Rough figures, taken from calculations and perturbed at random

[approximate r2SCAN meta-GGA] fluorite-type CaF2 [Fm-3m], migration of the tungsten interstitial, doubly positive (remark: 4 of the search's elastic bands or relaxations gave no result, which could hide a lower path; r2SCAN's barrier changed by -0.58 eV from the smaller supercell to the larger, so it may not be converged in the cell's size; The program warned of excitonic_instability at the lowest form or on the highest hop, so an electronic state may not be the lowest; At the highest saddle the closed shell isn't the lowest electronic state): three-dimensional migration energy = 3.11 eV
[approximate HSE06 hybrid DFT] GeO2 [P3121], C migration by the vacancy mechanism, α-quartz, on O's site, paired with a vacancy of O, charge -2: barrier to migration in the [0 0 1] direction = 2.53 eV
[approximate r2SCAN meta-GGA] monoclinic ZrO2 [P2_1/c], migration of the zinc interstitial, net charge 0: Em (along [0 1 0] and possibly other directions) = 2.91 eV
[approximate r2SCAN meta-GGA] SrTiO3 [I4/mcm], S migration by the interstitial mechanism, tetragonal, charge 0: three-dimensional migration energy = 0.9 eV
[approximate r2SCAN meta-GGA] rutile TiO2 [P4_2/mnm], vacancy-mediated yttrium diffusion on the titanium sublattice, net charge -5 (remark: The guest and the vacancy have formal charges of one sign, so they may repel, and be kept together only by the definition): barrier to migration in the [0 0 1] direction = 2.24 eV
[approximate r2SCAN meta-GGA] bulk 2H-WSe2 [P6_3/mmc], migration of the cobalt interstitial, net charge 0, unpaired electrons: 1 (remark: At the lowest form or the saddle a carrier is only weakly bound, and spreads over much of the supercell): 2D migration barrier in the (0 0 1) plane = 1.04 eV
[approximate r2SCAN meta-GGA] 4H-SiC [P6_3mc], vacancy-mediated germanium diffusion on the silicon sublattice, net charge 0, unpaired electrons: 2: Em (along [2 1 0] and possibly other directions) = 4.61 eV
[approximate r2SCAN meta-GGA] Pt, migration of the hydrogen interstitial: three-dimensional migration energy = 0.57 eV
[approximate r2SCAN meta-GGA] Ge, migration of the zinc interstitial, doubly positive: three-dimensional migration energy = 0.07 eV
[approximate HSE06 hybrid DFT] Y3Al5O12 [Ia-3d], Zr migration by the interstitial mechanism, garnet, charge +2 (remark: At the highest saddle the closed shell isn't the lowest electronic state; If the spin changes on the way, to 2 unpaired electrons, the barrier in r2SCAN could be as low as 1.94 eV; If the spin changes on the way, to 2 unpaired electrons, the barrier in HSE06 could be as low as 2.12 eV): three-dimensional migration energy = 2.28 eV
[approximate HSE06 hybrid DFT] bixbyite In2O3 [Ia-3], migration of the manganese interstitial, triply positive, unpaired electrons: 4 (remark: r2SCAN's barrier changed by +0.40 eV from the smaller supercell to the larger, so it may not be converged in the cell's size): three-dimensional migration energy = 0.61 eV
[approximate r2SCAN meta-GGA] bulk 2H-WS2 [P6_3/mmc], migration of the sodium interstitial, singly positive (remark: r2SCAN's barrier changed by -0.16 eV from the smaller supercell to the larger, so it may not be converged in the cell's size): 2D migration barrier in the (0 0 1) plane = 1.11 eV
[approximate r2SCAN meta-GGA] ZnO [P63mc], H migration by the interstitial mechanism, wurtzite, charge +1: three-dimensional migration energy = 0.68 eV
[approximate r2SCAN meta-GGA] θ-Al2O3 [C2/m], migration of the nickel interstitial, doubly positive, unpaired electrons: 2: barrier to migration in the [0 1 0] direction = 0.3 eV
[approximate HSE06 hybrid DFT] HfO2 [Pca21], Ti migration by the vacancy mechanism, polar orthorhombic, on Hf's site, paired with a vacancy of Hf, charge -4: barrier to migration in the [0 0 1] direction = 2.76 eV
[approximate r2SCAN meta-GGA] β-Si3N4 [P6_3/m], vacancy-mediated arsenic diffusion on the nitrogen sublattice, singly positive: barrier to migration in the [0 0 1] direction = 5.09 eV